Estimates for ideal, clean interfaces

compound; functional; remark; work of separation per unit area [J m-2]
monoclinic Nb2Se3(10-1)/cubic lutetium titanate (110); ML-predicted r2SCAN+rVV10; this method failed a lab check: work of separation; 0.79